These calculated values have been blurred a little, so none is exact.

Method: approximate hybrid DFT (HSE06); property: migration barrier (along [0 0 1]); structure: Ga migration by the interstitial mechanism in HfSiO4 (I41/amd, zircon-type, charge +3); value: about 0.45 eV.
As for a carbon-for-oxygen substitution neighboring an aluminum-for-hafnium substitution in ZrHfO$_4$ (Pc, an ordered alloy), the transition level below conduction band (+3/0) with approximate hybrid DFT (HSE06) comes out at about 1.84 eV.
Q: What is the approximate hybrid DFT (HSE06) metastable transition level below conduction band (+2/+1) for Bi on Ge's site next to P on Ge's site in diamond-cubic Ge (Fd-3m)? A: about 0.0 eV.
With the approximate hybrid DFT (HSE06) functional, the partition energy (inside Si0.5Ge0.5 less inside Si) for the Si$_{0.5}$Ge$_{0.5}$/Si(001) heterojunction with P on an interfacial Ge or Si site (1.69×10¹⁴ per cm²) (remark: the alloy is an ordered stand-in) works out to about 0.1 eV.
For an aluminum vacancy neighboring a calcium-for-aluminum substitution in w-AlN (remark: Ca_Al–v_Al(+2) can rearrange into a lower defect; the host may rearrange around Ca_Al–v_Al(+2); Ca_Al–v_Al(+1) can rearrange into a lower defect; the host may rearrange around Ca_Al–v_Al(+1); Ca_Al–v_Al can rearrange into a lower defect), the approximate hybrid DFT (HSE06) transition level above valence band (+2/+1) is about 0.66 eV.
Estimated conduction offset (film less substrate) for orthorhombic Bi$_2$TeO$_6$(010) covered by cubic BaO(100) (approximate r2SCAN+rVV10 with HSE06 band edges): 1.54 eV.
Approximate r2SCAN with HSE06 band edges | an YCu$_5$ contact on ZnO(10$\bar{1}$0) (remark: this method failed its lab check) | electron barrier | about -0.47 eV
